Estimated by a model fitted to DFT

At the ML-predicted HSE06 hybrid DFT level, a Na dopant on a Ga site paired with a Ge dopant on a Ga site in indium gallium zinc oxide (P2/m) (chemically ordered alloy) shows a complex binding energy for E_F at midgap (> 0 is attractive) of 0.86 eV.